ML estimates for materials that may not exist:

MgTa2O6 in P42/mnm by ML-DFT (r2SCAN) → hole mass (in the ab plane) 1.86 m_e
rhombohedral LiSr₃Ca₃B₃O₉F₄ in R3m by ML-DFT (r2SCAN) → hole mass (in the ab plane) 2.01 m_e
tetragonal AlGaLi₂Te₄ in I4̄ by ML-r2SCAN+rVV10 → hole mass (in the ab plane) 0.74 m_e
rhombohedral CoRb₃Cl₆ in R3̄m by ML-r2SCAN+U → hole mass (in the ab plane) 6.8 m_e
tetragonal Zn₂AgTlSe₄ in I4̄2m by ML-DFT (r2SCAN) → hole mass (in the ab plane) 0.63 m_e
rhombohedral TiZr₃Sr₃BaO₁₂ in R3̄ by ML-DFT (r2SCAN) → hole mass (in the ab plane) 3.06 m_e
tetragonal Y₈MnZn₃O₁₆ in P4̄m2 by ML-r2SCAN+U → hole mass (in the ab plane) 5.6 m_e
AcScO3 in I4/mcm by ML-DFT (r2SCAN) → hole mass (in the ab plane) 2.00 m_e
rhombohedral CrNaTe₂ in R3̄m by ML-r2SCAN+rVV10 → hole mass (in the ab plane) 0.53 m_e
tetragonal IrSr₂LiO₄ in P4/mmm by ML-DFT (r2SCAN) → hole mass (in the ab plane) 1.50 m_e
trigonal CrMnYO₆ in P3̄1c by ML-r2SCAN+U → hole mass (in the ab plane) 4.5 m_e
tetragonal FeTaMnO₆ in P4₂nm by ML-r2SCAN+U → hole mass (in the ab plane) 1.75 m_e